Output of a DFT surrogate for real and hypothetical materials.

Y4OCl6 in #186 by ML-r²SCAN -> mean sound speed 2.71 km/s